These calculated values have been blurred a little, so none is exact

* BAs (space group F-43m), Cl migration by the interstitial mechanism, zinc-blende, charge -1: approximate DFT-r2SCAN migration energy (Em) for three-dimensional transport 2.22 eV